Estimates for ideal, clean interfaces

Fm-3m Pd(110) on R-3m CuRhO2(01-12) by ML-predicted r2SCAN+rVV10 (remark: this method failed a lab check: work of separation) → work of separation 2.16 J m-2